According to ML-HSE06, a lithium substitutional on cadmium in CdGeP2 (I-42d, #122) (remark: further charges may be stable) has a (0/−1) defect level above the top of the valence band of 0.00 eV. According to ML-HSE06, Sb on Li's site in Li21Sc4Sb3Mo2O30 (P21/c) (remark: further charges may be stable) has a (0/−1) defect level above the top of the valence band of 3.73 eV. At the ML-HSE06 level, a manganese substitutional on cadmium in ordered CdTe0.25S0.75 (I-42m, #121) (remark: further charges may be stable) shows a (0/−1) defect level above the top of the valence band of 2.19 eV. At the ML-r2SCAN with HSE06 band edges level, an antimony substitutional on germanium in BaCu2GeS4 (P3121, #152) (remark: further charges may be stable) shows a (0/−1) defect level above the top of the valence band of 1.46 eV. According to ML-HSE06, the tantalum vacancy in TaBe2GaB2O9 (C2/m, #12) (remark: further charges may be stable) has a (0/−1) defect level above the top of the valence band of 1.91 eV. At the ML-HSE06 level, a silicon substitutional on vanadium in AlV3O9 (C2/c, #15) (remark: further charges may be stable) shows a (0/−1) defect level above the top of the valence band of 1.22 eV. At the ML-r2SCAN with HSE06 band edges level, an yttrium substitutional on magnesium in SrMg3TiN4 (I41/a, #88) (remark: further charges may be stable) shows a (0/−1) defect level above the top of the valence band of 3.37 eV. At the ML-HSE06 level, P on S's site in Ga2S3 (Imm2) (remark: further charges may be stable) shows a (0/−1) defect level above the top of the valence band of 0.71 eV. At the ML-DD-RSH-CAM level, a hydrogen interstitial in Mg2TiO4 (P4122, #91) (remark: further charges may be stable) shows a (0/−1) defect level above the top of the valence band of 6.11 eV. According to ML-r2SCAN with HSE06 band edges, a nickel substitutional on bismuth in sillenite Bi12SiO20 (remark: further charges may be stable) has a (0/−1) defect level above the top of the valence band of 1.10 eV. At the ML-HSE06 level, an oxygen substitutional on arsenic in Ca6Bi2AsP (P21/c, #14) (remark: further charges may be stable) shows a (0/−1) defect level above the top of the valence band of 1.55 eV. At the ML-r2SCAN with HSE06 band edges level, a chlorine substitutional on oxygen in CaZrO3 (Pnma, #62) (remark: further charges may be stable) shows a (0/−1) defect level above the top of the valence band of 5.49 eV. According to ML-DD-RSH-CAM, a bromine substitutional on oxygen in C6H4N4O3Zn (P21/c, #14) (remark: further charges may be stable) has a (0/−1) defect level above the top of the valence band of 3.13 eV. At the ML-r2SCAN with HSE06 band edges level, a chromium substitutional on gallium in ordered Ga0.2Al0.8P (Imm2, #44) (remark: further charges may be stable) shows a (0/−1) defect level above the top of the valence band of 1.53 eV. At the ML-DD-RSH-CAM level, a lithium substitutional on strontium in NZP-type SrZr4(PO4)6 (remark: further charges may be stable) shows a (0/−1) defect level above the top of the valence band of 2.41 eV. According to ML-HSE06, P on Si's site in Zn2Si2SbAs3 (C2) (remark: further charges may be stable) has a (0/−1) defect level above the top of the valence band of 1.29 eV. According to ML-HSE06, Mg on Li's site in Li3PO4 (Pmn21) (remark: further charges may be stable) has a (0/−1) defect level above the top of the valence band of 7.86 eV. According to ML-r2SCAN+rVV10 with HSE06 band edges, a nickel substitutional on cadmium in ordered CdSe0.5S0.5 (P3m1, #156) (remark: further charges may be stable) has a (0/−1) defect level above the top of the valence band of 1.74 eV. According to ML-HSE06, antisite scandium on the iodine sublattice in ScIO4 (Pnc2, #30) (remark: further charges may be stable) has a (0/−1) defect level above the top of the valence band of 1.14 eV. According to ML-r2SCAN with HSE06 band edges, a nitrogen substitutional on oxygen in YNbO4 (C2/c, #15) (remark: further charges may be stable) has a (0/−1) defect level above the top of the valence band of 1.85 eV. At the ML-HSE06 level, the lithium vacancy in K4Na2Li3As3O12 (P-1, #2) (remark: further charges may be stable) shows a (0/−1) defect level above the top of the valence band of 0.95 eV. At the ML-r2SCAN+rVV10 with HSE06 band edges level, Nb on Ga's site in CuGaTe2 (I-42d) (remark: further charges may be stable) shows a (0/−1) defect level above the top of the valence band of 1.05 eV. According to ML-HSE06, a sulfur substitutional on fluorine in KCuCl2F (I4/mcm, #140) (remark: further charges may be stable) has a (0/−1) defect level above the top of the valence band of 2.10 eV. At the ML-r2SCAN+rVV10 with HSE06 band edges level, a nitrogen substitutional on selenium in SiSe3 (P-421m, #113) (remark: further charges may be stable) shows a (0/−1) defect level above the top of the valence band of 0.84 eV. At the ML-r2SCAN+rVV10 with HSE06 band edges level, the hydrogen vacancy in C15H18Se2Hf2P (P-1, #2) (remark: further charges may be stable) shows a (0/−1) defect level above the top of the valence band of 2.50 eV. According to ML-r2SCAN with HSE06 band edges, a lithium substitutional on cadmium in Cd3Ta2O8 (C2/c, #15) (remark: further charges may be stable) has a (0/−1) defect level above the top of the valence band of 1.00 eV. At the ML-HSE06 level, a lithium substitutional on cadmium in CdGeAsP (Cc, #9) (remark: further charges may be stable) shows a (0/−1) defect level above the top of the valence band of 0.00 eV. At the ML-r2SCAN with HSE06 band edges level, antisite niobium on the scandium sublattice in Cu2ScNbO6 (R3, #146) (remark: further charges may be stable) shows a (0/−1) defect level above the top of the valence band of 2.85 eV. At the ML-r2SCAN with HSE06 band edges level, interstitial F in Rb3YF6 (P21/c) (remark: further charges may be stable) shows a (0/−1) defect level above the top of the valence band of 2.40 eV. According to ML-r2SCAN with HSE06 band edges, a lithium substitutional on strontium in Sr2Si (Pnma, #62) (remark: further charges may be stable) has a (0/−1) defect level above the top of the valence band of 0.01 eV. At the ML-r2SCAN with HSE06 band edges level, the fluorine vacancy in Tl2HfF6 (P-3m1, #164) (remark: further charges may be stable) shows a (0/−1) defect level above the top of the valence band of 5.07 eV.